compound  space group  theory  constant-volume specific heat capacity at 298 K [J/g·K]
NdSmAl2O6 (neodymium samarium aluminum oxide)  P6_3/mmc, #194  ML-r²SCAN  0.411
Zn4MnSe5 (zinc manganese selenide)  R3m, #160  ML-r²SCAN  0.333
CaNi2 intermetallic  Fd-3m, #227  ML-r²SCAN  0.449
CaGa4S7 (calcium gallium sulfide)  Pmn2_1, #31  ML-r²SCAN  0.491